These calculated values have been blurred a little, so none is exact.

Estimated binding energy Eb (energy cost of separating the pair) for neutral pair from neutral constituents for B on Ga's site next to interstitial Li in zinc-blende GaAs (F-43m) (approximate HSE06): about -0.2 eV.
Method: approximate HSE06; property: binding energy Eb (energy cost of separating the pair) for neutral pair from neutral constituents; structure: B on Si's site next to Ti on Hf's site in HfSiO4 (I41/amd); value: 0.01 eV.
Based on approximate HSE06, the binding energy Eb (energy cost of separating the pair) for neutral pair from neutral constituents for a Sn–O defect pair (Sn_Ge–O_i) in Ge-I is estimated at about -0.26 eV.
We consider N on Ge's site next to interstitial F in diamond-cubic Ge (Fd-3m), for which the approximate HSE06 binding energy Eb (energy cost of separating the pair) for neutral pair from neutral constituents is 1.10 eV.
Q: What is the approximate HSE06 binding energy Eb (energy cost of separating the pair) for neutral pair from neutral constituents for a Ga–P defect pair (GaGe–PGe) in diamond-cubic Ge (Fd-3m)? A: about 0.96 eV.
As for an As–P defect pair (AsSi–PSi) in alpha-quartz SiO2 (remark: the host may rearrange around As_Si–P_Si(0)), the binding energy Eb (energy cost of separating the pair) for neutral pair from neutral constituents with approximate HSE06 comes out at 4.35 eV.
For an O–vacancy defect pair (ON–VN) in Si2N2O (Cmc2_1) (remark: v_N(0) can rearrange into a lower defect; v_N can rearrange into a lower defect), approximate HSE06 gives the binding energy Eb (energy cost of separating the pair) for neutral pair from neutral constituents as 3.5 eV.
